Neural-network predictions for known or invented materials:

compound  space group  theory  result
monoclinic C10H12O3  P21, monoclinic  ML-HSE06 hybrid DFT  predicted energy gap 4.82 eV
PbBe2Ir2O7  Pnnm  ML-r2SCAN meta-GGA  bulk modulus K 184 GPa
monoclinic Mg2InAsO6  C2/c, monoclinic  ML-r2SCAN meta-GGA  electron effective mass 0.34 m_0
V2AlC/BAs (001) contact  -  ML-r2SCAN meta-GGA  energy per unit interface area 0.96 J/m²